Estimated by a model fitted to DFT

* CuInSe$_2$(101) [I$\bar{4}$2d]/ScTaO$_4$(010) [P2/c] junction: ML-r2SCAN+rVV10 interface separation energy 0.47 J/m^2
* Ta$_2$B(001) [I4/mcm]/InPS$_4$(100) [I$\bar{4}$] junction: ML-r2SCAN+rVV10 (remark: this method failed a lab check: work of separation) interface separation energy 2.58 J/m^2